Neural-network predictions for possibly hypothetical materials (not calculations)

CaMg9Ag3 [C2/m, #12] was studied in ML-r2SCAN, where its G equals 22 GPa. Within ML-r2SCAN+rVV10, Ge5TeS4 [R3m, #160] is found to have a G of 23 GPa.